| Compound | Space group | System | Functional | Remark | Midgap formation energy [eV] |
|---|---|---|---|---|---|
| Ga₂₇As₂₆N | P1 | Si replacing Ga, under the most favorable growth conditions for the defect | ML-r2SCAN with HSE06 band edges | further charges may be stable | 0.48 |
| ordered Zn₀.₇₅Cd₀.₂₅Te | P4̄m2 | missing Zn atom, under the most favorable growth conditions for the defect | ML-r2SCAN+rVV10 with HSE06 band edges | further charges may be stable | 0.40 |